These calculated values have been blurred a little, so none is exact

With approximate hybrid DFT (HSE06), we obtain for the Li–S complex (Li_i–S_O) in monoclinic hafnium oxide (remark: some electrons of S_O–Li_i(0) may be the host's own; a level of S_O–Li_i may be missing) an E_bind for S_O^{0} + Li_i^{0} → (S_O-Li_i)^{0} (energy cost of separating the pair) of 0.16 eV.